Neither calculated nor measured, every value below is a machine-learned model's estimate of what the named method would find. Some random noise has been added.

For Ni on Ge's site next to interstitial Nb in zinc-blende SiGe (F-43m, an ordered alloy), the binding energy for neutral pair from neutral constituents (energy cost of separating the pair) at the ML-hybrid DFT (HSE06) level of theory is 2.2 eV.
For the Zr–Cd complex (Zr_Si–Cd_Si) in zinc-blende GeSi (atomically ordered alloy), the Eb (energy released on pairing) for neutral defects expected from ML-hybrid DFT (HSE06) is 0.90 eV.
System: a ruthenium–magnesium defect pair (Ru<sub>i</sub>–Mg<sub>Ge</sub>) in germanium; functional: ML-hybrid DFT (HSE06); binding energy of the complex (positive = bound) for neutral pair from neutral constituents: 2.4 eV.
For cobalt at an interstitial site added to a monovacancy with three Be substituted in its first shell in diamond cubic silicon, ML-hybrid DFT (HSE06) gives the trap binding energy (last interstitial only, all species neutral, positive if trapped) as 2.1 eV.
Density functional theory with ML-hybrid DFT (HSE06) puts the pair binding energy (positive means attraction) for neutral defects for the complex formed by a lithium interstitial and substitutional selenium in germanium at 0.2 eV.
Entry for the SbTe3V cluster in diamond cubic Si (Fd-3m) (remark: all defects neutral): ML-hybrid DFT (HSE06) overall binding energy = 10.2 eV.
Density functional theory with ML-hybrid DFT (HSE06) puts the trap binding energy (last interstitial only, all species neutral, positive if trapped) for lithium at an interstitial site trapped by a cluster of four P substituted next to a vacancy in Si at 2.43 eV.
The entry for a vacant site bordered by two As in substitutional positions in diamond cubic Si (Fd-3m) with the oxygen interstitial attached records the ML-hybrid DFT (HSE06) neutral-interstitial binding energy as 2.6 eV.
For the Cl–Br complex (Cl_i–Br_Ge) in germanium (Ge), we find the ML-hybrid DFT (HSE06) binding energy (positive if they attract) (between neutral defects) to be 2.5 eV.
The ML-hybrid DFT (HSE06) value of the overall binding energy for the vacancy-dopant cluster Be2ZnV in diamond-cubic Ge (Fd-3m) (remark: all defects neutral) is about 2.3 eV.
The ML-hybrid DFT (HSE06) E_bind (energy cost of separating the pair) for neutral defects for W on Si's site next to interstitial C in zinc-blende SiGe (F-43m, an ordered alloy) is 2.9 eV.
When a Ta–O defect pair (Ta(Ge)–O(i)) in zinc-blende SiGe (an ordered alloy) is treated with ML-hybrid DFT (HSE06), the binding energy (positive if they attract) (between neutral defects) is 2.2 eV.
Based on ML-hybrid DFT (HSE06), the binding energy (positive if they attract) (between neutral defects) for the boron interstitial complexed with a substitutional sulfur dopant (B_i–S_Si) in Si is estimated at 2.6 eV.
The predicted binding energy (positive means attraction) for neutral pair from neutral constituents for a complex of F on the Ge site and Hf on the Si site in zinc-blende SiGe (No. 216, ordered arrangement of the alloy atoms), using ML-hybrid DFT (HSE06), is 3.2 eV.
The entry for Li on Si's site next to interstitial Ta in zinc-blende SiGe (F-43m, an ordered alloy) records the ML-hybrid DFT (HSE06) binding energy (positive if they attract) (between neutral defects) as about 2.4 eV.
The ML-hybrid DFT (HSE06) binding energy of the complex (positive = bound) for neutral defects for a C–Sc defect pair (C_Ge–Sc_Ge) in zinc-blende Si₀.₅Ge₀.₅ (an ordered alloy) is 0.5 eV.
Question: For the B-Au pair (B_Ge–Au_i) in α-Ge, what is the pair binding energy (neutral defects, positive if bound) in ML-hybrid DFT (HSE06)? Answer: 1.0 eV.
